Estimates from a network trained on simulations for possibly hypothetical materials.

ML-r²SCAN+rVV10 predicts that orthorhombic Fe3Al2Si4(010)/trigonal HfS2(0001) (remark: this method failed a lab check) has a work of separation of 1.29 J/m². ML-r²SCAN+rVV10 gives tetragonal Ta2Ni(110)/cubic InP(100), coincidence cell 2 (remark: this method failed a lab check) a work of separation of 3.89 J/m². ML-r²SCAN+rVV10 predicts that Cmc21 WP2(010) on I4/m Nb5Te4(110), fit 4 (remark: this method failed a lab check) has a work of separation of 0.84 J/m². ML-r²SCAN+rVV10 gives trigonal Co2AlSi2(11-20)/cubic RbCaF3(100) (remark: this method failed a lab check) a work of separation of 0.58 J/m². ML-r²SCAN+rVV10 gives P-43m Cu3NbSe4(110) on P42/mnm SnO2(100) (remark: this method failed a lab check) a work of separation of 0.71 J/m². ML-r²SCAN+rVV10 predicts that tetragonal FeNi(101)/orthorhombic CrB4(001) (remark: this method failed a lab check) has a work of separation of 4.59 J/m². ML-r²SCAN+rVV10 predicts that hexagonal CrSi2(10-10)/cubic LaAlO3(110) (remark: this method failed a lab check) has a work of separation of 1.91 J/m². ML-r²SCAN+rVV10 gives Fm-3m Ar(111) on Ia-3 Sc2O3(110) (remark: this method failed a lab check) a work of separation of 0.16 J/m².